Approximate values from a learned model for known or invented materials (not first-principles results)

With ML-DFT (r2SCAN), we obtain for tetragonal Sm<sub>2</sub>Fe<sub>2</sub>Ti<sub>3</sub>O<sub>12</sub> (space group No. 139) (remark: 4f levels left out) a predicted minimum direct band gap of 1.90 eV.

Calculations on LaNi2Pt5 (space group Immm) with ML-DFT (r2SCAN) yield a cohesive energy of the solid of 5.73 eV atom⁻¹.

Calculations on orthorhombic Al<sub>3</sub>Cd<sub>3</sub>BiTe<sub>9</sub> (space group No. 19) with ML-r2SCAN+rVV10 yield a net magnetization of 0.000 μ_B/atom.

With ML-DFT (r2SCAN), we obtain for triclinic Sr<sub>2</sub>Lu<sub>3</sub>P<sub>3</sub>O<sub>14</sub> (space group No. 2) a predicted minimum direct band gap with spin-orbit coupling of 5.68 eV.

With ML-DFT (r2SCAN), we obtain for Zn(IO3)2 (space group P21) a maximum shear piezoelectric charge constant of 46 pC/N.

Calculations on amorphous Hf77Si13Al10 oxide with ML-r2SCAN+rVV10 (remark: a learned potential made the glass) yield a mean cation coordination number of 5.90.

Calculations on orthorhombic Sc<sub>2</sub>RhPtAl<sub>4</sub> (space group No. 38) with ML-DFT (r2SCAN) yield an interband imaginary permittivity ε″ at 3 eV of 11.2.

With ML-DFT (r2SCAN), we obtain for trigonal Co<sub>4</sub>Rh<sub>5</sub>Nb (space group No. 164) a cohesive energy of the solid of 5.40 eV atom⁻¹.

With ML-r2SCAN+rVV10, we obtain for BaAu2GeSe3S (space group P1) a predicted change in the smallest direct energy gap per unit volumetric strain of 4.89 eV.

With ML-DFT (r2SCAN), we obtain for orthorhombic SbCuRhSe<sub>3</sub> (space group No. 19) an energy separation ΔE to the next valence band of 0.008 eV.

Calculations on hexagonal RaSrSb<sub>2</sub> (space group No. 189) with ML-r2SCAN+rVV10 shifted to the HSE06 gap yield a long-wavelength birefringence of 0.85.

Calculations on BaIr2GeP (space group I4mm) with ML-DFT (r2SCAN) yield a maximum plasma frequency of 3.95 eV.

With ML-r2SCAN+rVV10 with HSE06 band edges, we obtain for C(100) [Fd-3m] grown on HoN(100) [Fm-3m] (remark: 4f levels left out) a conduction-band edge of C above that of HoN of 3.97 eV.

Calculations on MgBr2 (space group P-3m1) with ML-r2SCAN+rVV10 shifted to the HSE06 gap yield a direct absorption onset at α = 10 μm⁻¹ of 6.53 eV.

Calculations on monoclinic AlScSeS (space group No. 12) with ML-DFT (r2SCAN) yield a F<sub>vib</sub> including zero-point energy at 100 K of 35.7 meV per atom.

Calculations on LaAsTe(001) [Pnma]/InGa<sub>3</sub>N<sub>4</sub>(010) [Cm] [wurtzite (11-20)] with ML-r2SCAN+rVV10 yield an interface dipole of -0.37 eV.

Calculations on orthorhombic InPd<sub>14</sub>Pt<sub>7</sub>Au<sub>2</sub> (space group No. 64) with ML-DFT (r2SCAN) yield a modulus of elasticity in tension of 153 GPa.

Calculations on trigonal Bi<sub>2</sub>NF<sub>2</sub> (space group No. 164) with ML-r2SCAN+rVV10 yield an ε<sub>1</sub> at 633 nm of 5.1.

With ML-r2SCAN+rVV10, we obtain for tetragonal LaCu<sub>2</sub>Fe<sub>2</sub>O<sub>4</sub>S<sub>2</sub> (space group No. 139) a B/G of 2.21.

Calculations on tetragonal NaH<sub>4</sub>F<sub>5</sub> (space group No. 88) with ML-DFT (r2SCAN) yield an average acoustic velocity of 2.23 km/s.

With ML-DFT (r2SCAN), we obtain for V2Ru3Cu3 (space group Pm) an unscreened plasma energy of the conduction electrons of 3.34 eV.

Calculations on RbReCl4 (space group Cmcm) with ML-r2SCAN+rVV10 yield an electron effective mass m<sub>n</sub>* (density of states) of 11.3 m₀.

With ML-r2SCAN+rVV10, we obtain for amorphous Si<sub>0.869</sub>B<sub>0.131</sub>:H (16 at.% H, density 1.820 g/cm³) (remark: a learned potential made the glass; the potential biases the coordination) a mean coordination of 4.0.

Calculations on SnO(001) [P4/nmm] grown on La<sub>2</sub>O<sub>3</sub>(0001) [P-3m1] with ML-r2SCAN+rVV10 with HSE06 band edges yield a conduction-band edge of SnO above that of La<sub>2</sub>O<sub>3</sub> of -3.07 eV.